Machine-learning estimates, not calculations

Formula  Method  Remark  Ideal work of separation [J m-2]
KSmS2 (10-14) [R-3m] with a Cr5B3 (112) [I4/mcm] overlayer  ML-r²SCAN+rVV10  this method failed a lab check: work of separation  1.7
CuAlO2 (01-12) [R-3m] with a KF (100) [Fm-3m] overlayer  ML-r²SCAN+rVV10  -  0.6
Pnma Co2Si(100) on P-6m2 LiPd(0001)  ML-r²SCAN+rVV10  -  3.1
Ar (110) [Fm-3m] with a Nd2O2Te (103) [I4/mmm] overlayer  ML-r²SCAN+rVV10  -  0.1
BaO2 (001) [I4/mmm] with a La4Ti3O12 (10-14) [R-3] overlayer  ML-r²SCAN+rVV10  -  0.7
Im-3m W(111) on P63/mmc Tm(10-10)  ML-r²SCAN+rVV10  -  3.8
PbSe (110) [Fm-3m] with a NbO (100) [Pm-3m] overlayer  ML-r²SCAN+rVV10  this method failed a lab check: work of separation  1.7
CsICl2 (01-12) [R-3m] with a ScNi2 (111) [Fd-3m] overlayer  ML-r²SCAN+rVV10  this method failed a lab check: work of separation  2.7
SnSe (100) [Pnma] with a ZrIr3 (111) [Pm-3m] overlayer  ML-r²SCAN+rVV10  this method failed a lab check: work of separation  2
YSi2 (10-11) [P6/mmm] with a Hf2Ge (211) [I4/mcm] overlayer  ML-r²SCAN+rVV10  -  2.6
V6C5 (0001) [P3_112] with a HfRu (110) [Pm-3m] overlayer  ML-r²SCAN+rVV10  -  4.8
CeO2 (110) [Fm-3m] with an YSi2 (001) [I4_1/amd] overlayer  ML-r²SCAN+rVV10  this method failed a lab check: work of separation  1.2
Fm-3m NaBr(110) on Im-3 IrAs3(110)  ML-r²SCAN+rVV10  -  0.7
GaN (110) [F-43m] with a Zr (10-10) [P6_3/mmc] overlayer  ML-r²SCAN+rVV10  this method failed a lab check: work of separation  3.2
Ti5Si3 (10-10) [P6_3/mcm] with a TiB2 (10-11) [P6/mmm] overlayer  ML-r²SCAN+rVV10  -  4.4
Cu (110) [Fm-3m] with a MgPd (110) [Pm-3m] overlayer  ML-r²SCAN+rVV10  -  2.9
P213 CoSi(110) on R-3m KLaS2(10-14)  ML-r²SCAN+rVV10  this method failed a lab check: work of separation  0.8
P-6m2 NbN(10-11) on Fm-3m GeTe(100)  ML-r²SCAN+rVV10  this method failed a lab check: work of separation  2.5
I-43m Pd16S7(110) on P-6m2 MoP(10-11)  ML-r²SCAN+rVV10  -  3.1
BaCu2Se2 (001) [Pnma] with a RbN3 (101) [I4/mcm] overlayer  ML-r²SCAN+rVV10  -  0.7
YPt2 (110) [Fd-3m] with a Zr3Te (100) [I-4] overlayer  ML-r²SCAN+rVV10  -  3.2
MgMoN2 (10-12) [P6_3/mmc] with an AgIn5Se8 (001) [P-42m] overlayer  ML-r²SCAN+rVV10  -  0.5
Pt (100) [Fm-3m] with a Cu15Si4 (100) [I-43d] overlayer  ML-r²SCAN+rVV10  -  4.7
P63/mmc TaS2(0001) on R-3m Ti5Al2C3(0001)  ML-r²SCAN+rVV10  -  3.4
Pnma YCrO3(110) on Fm-3m K2S(111)  ML-r²SCAN+rVV10  -  1.1
Ta5Si3 (101) [I4/mcm] with a MoN (11-20) [P6_3mc] overlayer  ML-r²SCAN+rVV10  -  4.7
Sr (0001) [P6_3/mmc] with a ThTe (100) [Pm-3m] overlayer  ML-r²SCAN+rVV10  -  1.5
Pd2B (010) [Pnnm] with a PrMg (100) [Pm-3m] overlayer  ML-r²SCAN+rVV10  -  3.1
I41/amd Mo2N(101) on I4/mmm K2UO4(001)  ML-r²SCAN+rVV10  this method failed a lab check: work of separation  1.8
NbN (100) [Fm-3m] with a Pa (110) [I4/mmm] overlayer  ML-r²SCAN+rVV10  -  3.1
V2AlC (0001) [P6_3/mmc] with a WC (10-10) [P-6m2] overlayer  ML-r²SCAN+rVV10  -  6.4
PaAs (100) [Fm-3m] with a TiAl (110) [P4/mmm] overlayer  ML-r²SCAN+rVV10  -  2.6